Surrogate-model predictions

Formula  Method  Remark  Interfacial work of separation [J m-2]
CrB-type TaB(111)/orthorhombic YGe(111) junction  surrogate r2SCAN+rVV10  -  3.37
monoclinic Nb6C5(11-1)/α-Ti3AlC2(0001) junction  surrogate r2SCAN+rVV10  -  3.95
cubic perovskite-type SrVO3(110)–Be(0001) interface  surrogate r2SCAN+rVV10  this method has passed no lab check, and failed one on pairs that react  1.78
hexagonal Zr5Al3C(10-10)/tetragonal TlInTe2(110) junction  surrogate r2SCAN+rVV10  this method failed a lab check: work of separation  1.86
Fm-3m KH(100) on P4/nmm CaHCl(001)  surrogate r2SCAN+rVV10  -  0.24
monoclinic Ni3Sn4(001)/rhombohedral MoB2(10-11) junction  surrogate r2SCAN+rVV10  -  3.3
Immm Sr2PdO3(001) on P-3m1 BaMg2As2(10-11)  surrogate r2SCAN+rVV10  -  0.76
orthorhombic Nb5B6(010)/trigonal Ta2C(0001) junction  surrogate r2SCAN+rVV10  -  4.99
Zr-terminated orthorhombic perovskite-type SrZrO3(010)–Sn(100) interface  surrogate r2SCAN+rVV10  this method failed a lab check: a work of adhesion's change between two substrates  0.69
B2 YAg(110)/cubic Dy2O3(110) junction  surrogate r2SCAN+rVV10  this method failed a lab check: work of separation  2.04
defect chalcopyrite ZnAl2Te4(100)/cubic AlAs(110) junction  surrogate r2SCAN+rVV10  -  0.25
perovskite NdScO3(100)/cubic BP(110) junction  surrogate r2SCAN+rVV10  -  1.65
rhombohedral Al4C3(0001)/cubic CdTe(111)A junction  surrogate r2SCAN+rVV10  -  0.38
orthorhombic Si2CN4(100)/rhombohedral AlF3(11-20) junction  surrogate r2SCAN+rVV10  -  1.28
trigonal CaMg2As2(0001)/cubic PbSe(110) junction  surrogate r2SCAN+rVV10  -  0.64
hexagonal Hf5Si3(10-11)/tetragonal CuAl2(101) junction  surrogate r2SCAN+rVV10  -  3.63